To the reader: each result here is what a machine-learned model estimates the named functional would give, not a calculation or measurement. Some random noise has been added.

For the interfacial segregation energy (energy at the preferred interface site, taking the semiconductor interior as zero) for an interstitial Sc atom at the ScPt/Si (111) interface (remark: an idealized interface), the ML-predicted r2SCAN value is -2.1 eV.
This section concerns Y3Si5 on SiGe (001) with Be occupying one Si site at the interface (remark: an idealized interface), whose segregation energy (energy change on moving the dopant from inside the semiconductor to its most stable interface site) in ML-predicted r2SCAN is -1.6 eV.
In the ML-predicted r2SCAN description of the S interstitial sitting between the Cr3Ga film and the Si (001) surface (remark: an idealized interface), the interface segregation energy (lowest-energy interface site minus semiconductor bulk site) is about -2.77 eV.
The ML-predicted r2SCAN value of the segregation energy per atom (most stable interface position minus a position inside the semiconductor) for Hf at an interstitial site at the junction of Rh and SiGe (001) (remark: an idealized interface) is -4.2 eV.
In ML-predicted r2SCAN, the bulk-to-interface segregation energy associated with the Mn_i defect at an interface site in the Re/Si (001) stack (remark: an idealized interface) is -2.67 eV.
ML-predicted r2SCAN predicts the segregation energy (energy change on moving the dopant from inside the semiconductor to its most stable interface site) for a single Cu interstitial in the interfacial region of Sb (arsenic type)/SiGe (001) (remark: an idealized interface) to be about -1.4 eV.
In the ML-predicted r2SCAN description of HfGe (FeB type) on Si (110) with an interstitial Cl atom at the interface (remark: an idealized interface), the dopant segregation energy (best interface site relative to the semiconductor interior, negative if the interface is preferred) is about -1.2 eV.
For the Pt2Ga3/Si (111) interface with Ti at an interstitial site (remark: an idealized interface), we find the ML-predicted r2SCAN segregation energy per atom (most stable interface position minus a position inside the semiconductor) to be -2.0 eV.
The ML-predicted r2SCAN value of the interfacial segregation energy (energy at the preferred interface site, taking the semiconductor interior as zero) for the Co_i defect at the plane of contact between Nb3Ga (relaxed from COD 1522559) and Ge (110) (remark: an idealized interface) is -2.4 eV.
Here the best-site segregation energy for substitutional P on the Si site at the interface that Si (110) forms with HfGe (remark: an idealized interface) is given by ML-predicted r2SCAN as about -1.6 eV.
Estimated segregation energy (energy change on moving the dopant from inside the semiconductor to its most stable interface site) for the Ni interstitial at the Ge (001) face beneath a layer of Mg (remark: an idealized interface) (ML-predicted r2SCAN): -1.50 eV.
For the minimum segregation energy (interface minus semiconductor interior, at the most favourable site) for an interface between Sb and Si (111) containing a single Ni interstitial (remark: an idealized interface), the ML-predicted r2SCAN value is -0.7 eV.
Note that the ML-predicted r2SCAN segregation energy per dopant atom for an interstitial Nb atom at the Ge (110) face beneath a layer of TiN (remark: an idealized interface) is -3.4 eV.
ML-predicted r2SCAN | an interstitial Zr atom at the interface of WSi2 (MoSi2 type) on Ge (001) (remark: an idealized interface) | interface segregation energy (lowest-energy interface site minus semiconductor bulk site) | about -3.1 eV
The ML-predicted r2SCAN result for the interface segregation energy of an extra Ag atom between lattice sites at the junction of Pt2Si and Si (110) (remark: an idealized interface) is -1.40 eV.
According to ML-predicted r2SCAN, the segregation energy (best interface site versus semiconductor bulk, negative values favour pile-up) for an interface between Cr (bcc) and Si (111) containing interstitial Ti (remark: an idealized interface) equals about -2.9 eV.
The entry for the Sc_i defect at the plane of contact between Zr5Si3 and Si (111) (remark: an idealized interface) records the ML-predicted r2SCAN dopant segregation energy (positive if the dopant prefers the semiconductor interior to every interface site) as -2.16 eV.
